Approximate values from a learned model for real and hypothetical materials (not calculations).

Calculations on CaPtF$_{6}$(01-12) (R-3)/ZrO$_{2}$(100) (P4$_{2}$/nmc) with ML-r²SCAN+rVV10 (remark: this method failed a lab check) yield an ideal work of separation (W$_{sep}$) of 0.83 J/m². With ML-r²SCAN+rVV10, we obtain for C$_{16}$H$_{14}$Cl$_{2}$Cu$_{2}$N$_{2}$O$_{2}$ (No. 14) a formation enthalpy of -0.17 eV per atom. With ML-HSE, we obtain for PdHf$_{2}$PoO$_{6}$ (No. 160) a static ε$_{r}$ of 26.8. With ML-r²SCAN+rVV10, we obtain for Ti$_{2}$TeS$_{3}$ (No. 164) a shear modulus of 23.1 GPa.